Machine-learning estimates, not calculations

* 4H-SiC, O on Si's site next to interstitial F: ML-HSE06 stabilization energy of the pair in O_Si(+2) + F_i(-1) → O_Si–F_i(+1) 3.65 eV
* SnO2 (P42/mnm), Fe migration by the interstitial mechanism, rutile, charge +2: ML-r2SCAN hopping barrier for long-range diffusion 0.55 eV
* bixbyite In2O3, Ga_i in the +3 charge state: surrogate HSE06 migration barrier 1.03 eV
* α-Al2O3, Zr on Al's site next to interstitial Cu: ML-HSE06 binding energy (positive if they attract) (Zr_Al(0) + Cu_i(-1) → Zr_Al–Cu_i(-1)) 1.66 eV
* zinc-blende InP, single Na atom replacing In with Sn at a site normally held by In as its nearest neighbour: ML-predicted HSE06 binding energy (positive if they attract) (Na_In(-2) + Sn_In(+1) → Na_In–Sn_In(-1)) 0.61 eV
* rhombohedral LaAlO3 (R-3c), B on La's site next to W on Al's site: ML-HSE06 (remark: shallow levels aren't counted) distance of the +3/+2 level below the conduction band 2.31 eV
* Ge (Fd-3m), P_i, q = +3, diamond-cubic: ML-HSE06 diffusion barrier 1.33 eV
* zinc-blende GaSb, Br on Sb's site next to Mg on Ga's site: ML-estimated HSE06 binding energy (positive if they attract) (Br_Sb(0) + Mg_Ga(-1) → Br_Sb–Mg_Ga(-1)) 0.67 eV
* baddeleyite (ZrO2), Li on Zr's site next to Te on O's site: surrogate HSE06 (remark: shallow levels aren't counted) ε(+1/-1) above the valence band maximum 2.36 eV
* tetragonal SrTiO3, yttrium replacing a titanium atom beside manganese on the titanium site: surrogate HSE06 (remark: shallow levels aren't counted) ε(0/-1) referenced to the valence band edge 0.82 eV
* fluorite CeO2, one Ge atom in place of a host Ce atom adjacent to substitutional Cl on the O site: ML-estimated HSE06 binding energy associated with Cl_O(+1) + Ge_Ce(0) → Cl_O–Ge_Ce(+1) 1.1 eV
* monoclinic HfO2, one Lu atom in place of a host Hf atom and a single Be atom replacing Hf side by side: estimated HSE06 (remark: shallow levels aren't counted) E_C − ε(0/-1) 4.67 eV
* alpha-quartz SiO2 (P3221), complex of C substituting for Si and a N atom at an interstitial site: estimated HSE06 defect-pair binding energy for C_Si(0) + N_i(-1) → C_Si–N_i(-1) 1.22 eV
* zinc-blende GaAs (F-43m), Sn_Ga-F_i complex: estimated HSE06 fixed-charge binding energy for Sn_Ga(+1) + F_i(-1) → Sn_Ga–F_i(0) 0.4 eV
* cubic AlAs, single S atom replacing As in the first coordination shell of P substituting for Al: estimated HSE06 E_B (neutral) 0.9 eV
* 2H-WS2, nearest-neighbor pair of substitutional Si on the W sublattice and Re on the W site: ML-estimated HSE06 (remark: shallow levels aren't counted) transition level below conduction band (0/-1) 1.28 eV
* bixbyite Sc2O3, Ti_Sc substitutional defect adjacent to P on the O sublattice: ML-estimated HSE06 (remark: shallow levels aren't counted) E(+4/+2) − E_VBM 2.19 eV
* AlN, diffusing Co interstitials in charge state +2, wurtzite: ML-HSE06 migration enthalpy 1.64 eV
* HfZrO4 (Pc), Ba_Zr-S_O pair, an ordered alloy: ML-predicted HSE06 binding energy (positive if they attract) (Fermi level at mid-gap) 0.45 eV
* crystalline InGaZnO4, with Ga and Zn ordered in rows, interstitial Mn in the first coordination shell of the Zn monovacancy: ML-estimated HSE06 (remark: shallow levels aren't counted) +3/+2 level relative to the VBM 0.42 eV
* hexagonal La2O3, B_La-Ta_La pair: ML-estimated HSE06 (remark: shallow levels aren't counted) transition level above valence band (-2/-3) 5.06 eV
* monoclinic Ga2O3, Fe on Ga's site next to Hf on Ga's site: ML-predicted HSE06 binding energy evaluated at the conduction band's bottom 0.61 eV
* zinc-blende GaP (F-43m), Mo_Ga-Nb_Ga pair: ML-estimated HSE06 association energy for Mo_Ga(+1) + Nb_Ga(+2) → Mo_Ga–Nb_Ga(+3) -0.53 eV
* wurtzite GaN, Be_i interstitial beside a W atom occupying a Ga site: estimated HSE06 (remark: shallow levels aren't counted) +2/+1 charge-state transition energy above the VBM 2.61 eV
* HfSiO4 (I41/amd), S at a site normally held by O adjacent to an interstitial Be atom: ML-HSE06 (remark: shallow levels aren't counted) transition level above valence band (0/-2) 6.6 eV
* wurtzite ZnO, complex of a Ba_Zn substitution and interstitial C: ML-HSE06 binding energy (positive if they attract) (Fermi level at the valence band's top) 0.29 eV
* zinc-blende ZnSe, complex of one In atom in place of a host Zn atom and interstitial Fe at nearest-neighbour separation: surrogate HSE06 binding energy (positive if they attract) (In_Zn(+1) + Fe_i(+1) → In_Zn–Fe_i(+2)) -0.37 eV
* h-BN, C on N's site next to interstitial Cl: ML-predicted HSE06 complex binding energy with E_F at mid-gap 2.88 eV
* rutile GeO2 (P42/mnm), 1NN complex of a single O vacancy with interstitial Li: ML-HSE06 binding energy for v_O(+2) + Li_i(+1) → v_O–Li_i(+3) -0.53 eV
* cubic Y2O3 (Ia-3), interstitial K atom directly beside an interstitial O atom: estimated HSE06 energy gain upon K_i(+1) + O_i(+1) → K_i–O_i(+2) -0.17 eV
* zinc-blende CdTe, Be on Cd's site next to Ge on Cd's site: estimated HSE06 (remark: shallow levels aren't counted) (+2/0) level measured from the valence band maximum 0.84 eV
* fluorite CaF2, C_F substitution beside a C_F substitution: estimated HSE06 (remark: shallow levels aren't counted) 0/-1 ionization level above the VBM 6.39 eV